Estimated by a model fitted to DFT

| Crystal | Space group | System | Method | Result |
|---|---|---|---|---|
| OZn | - | fluorine–nitrogen complex (F_O–N_i) | estimated HSE | binding energy Eb (energy released on pairing) for (F_O–N_i)^{+} from F_O^{+} + N_i^{0} 0.23 eV |
| monoclinic HfO2 | P21/c | scandium–nitrogen complex (Sc_Hf–N_i) | estimated HSE | binding energy Eb (energy released on pairing) for neutral defects 2.57 eV |
| alpha-quartz SiO2 | P3221 | P on O's site next to P on Si's site | ML-HSE | binding energy Eb (energy released on pairing) for neutral defects 4.78 eV |
| AlN | - | calcium–lithium complex (Ca_Al–Li_i) | surrogate HSE | binding energy Eb (energy released on pairing) for (Ca_Al–Li_i)^{+} from Ca_Al^{0} + Li_i^{+} 0.46 eV |
| bixbyite In2O3 | Ia-3 | lanthanum–chromium complex (La_In–Cr_i) | ML-predicted HSE | binding energy Eb (energy released on pairing) for (La_In–Cr_i)^{2+} from La_In^{0} + Cr_i^{2+} 0.21 eV |
| rutile GeO2 | - | cadmium–germanium complex (Cd_Ge–Ge_i) | ML-HSE | binding energy Eb (energy released on pairing) for (Cd_Ge–Ge_i)^{2+} from Cd_Ge^{2-} + Ge_i^{4+} 4.07 eV |
| HfO4Si | I41/amd | gallium–lanthanum complex (Ga_Hf–La_Hf) | ML-estimated HSE | binding energy Eb (energy released on pairing) for (Ga_Hf–La_Hf)^{2-} from Ga_Hf^{-} + La_Hf^{-} -0.07 eV |
| AsGa | - | gallium–titanium complex (Ga_As–Ti_Ga) | estimated HSE | binding energy Eb (energy released on pairing) for Fermi energy at the conduction band edge 0.4 eV |
| anatase O2Ti | - | zirconium–beryllium complex (Zr_Ti–Be_i) | ML-HSE | binding energy Eb (energy released on pairing) for (Zr_Ti–Be_i)^{2+} from Zr_Ti^{0} + Be_i^{2+} -0.1 eV |
| GaN | - | vacancy–fluorine complex (Va_N–F_i) | ML-HSE | binding energy Eb (energy released on pairing) for neutral defects 4.13 eV |
| Ge | - | phosphorus–lithium complex (P_Ge–Li_i) | ML-predicted HSE | binding energy Eb (energy released on pairing) for neutral defects 0.02 eV |
| A-La2O3 | - | beryllium–carbon complex (Be_La–C_La) | ML-HSE | binding energy Eb (energy released on pairing) for (Be_La–C_La)^{4-} from Be_La^{-} + C_La^{3-} 0.39 eV |